Within ML-r2SCAN, Nb3NSi2 (space group Pmc21) is found to have a heat of formation of -0.8 eV per atom.
Within ML-r²SCAN+rVV10 with HSE06 band edges, the orthorhombic scandium monosilicide (010)/hexagonal molybdenum disulfide (0001) interface, lattice match 2 (remark: this method failed a lab check) is found to have an electron injection barrier of 0.4 eV.
Within ML-r2SCAN, the (10-14) facet of rhombohedral Cd2Cu2O5 (space group R-3m, No. 166) is found to have a work function of 5.8 eV.
the tetragonal bismuth oxybromide (001)/orthorhombic lanthanum borate (101) interface was studied in ML-r²SCAN+rVV10 with HSE06 band edges, where its valence band offset (BiOBr relative to LaBO3) equals -1.3 eV.
glassy TaGeAsSe (atomic ratio Ta:Ge:As:Se = 11:14:33:42) was studied in ML-r²SCAN+D3 (remark: a learned potential made the glass), where its formation energy E_f equals -0.2 eV per atom.
tetragonal In9YP3 (space group I-4m2, No. 119) was studied in ML-PBEsol, where its bulk resistivity at room temperature equals 45 uOhm cm.
hexagonal Mn2Ac2N3 (space group P63mc, No. 186) was studied in ML-r2SCAN, where its B_0 equals 102 GPa.
Os(0001) on GaN(11−20) (wurtzite structure) was studied in ML-r²SCAN+rVV10 with HSE06 band edges, where its electron injection barrier equals 1.4 eV.
P in Cu at 700 K was studied in ML-r2SCAN, where its GB segregation free energy equals -0.8 eV.
Within ML-r²SCAN+rVV10, the (01-12) surface of S3HgBi (space group R3m) is found to have a surface energy γ of 0.3 J/m^2.
Within ML-r²SCAN+rVV10 with HSE06 band edges, diamond-type carbon(110) covered by lead(001) is found to have an electron injection barrier of 4.1 eV.
K2BiScTe4 (space group P2/m) was studied in ML-r²SCAN+rVV10, where its hole eff. mass equals 0.7 mₑ.
Ag(Sn) in monoclinic tin(II) monofluorophosphate (space group P21/c, No. 14) was studied in ML-r²SCAN+rVV10 with HSE06 band edges (remark: further charges may be stable), where its E(+1/0) - E_VBM equals 0.8 eV.
Within ML-r²SCAN+rVV10, glassy SnSbTe (atomic ratio Sn:Sb:Te = 10:19:71) (remark: a learned potential made the glass) is found to have a ΔE_f of 0.0 eV per atom.
Within ML-r2SCAN, Zr7TiAl9V3Ag (space group C2/m) is found to have a bare plasma frequency ω_pl of 1.7 eV.
Within ML-r2SCAN, MgTm2Se4 spinel (remark: 4f levels left out) is found to have a predicted band gap of 1.9 eV.